Output of a DFT surrogate for possibly hypothetical materials (not calculations).

[ML-r2SCAN+rVV10] amorphous B55Hf45 oxynitride with 34% N (remark: a learned potential made the glass): formation energy = -2.42 eV/atom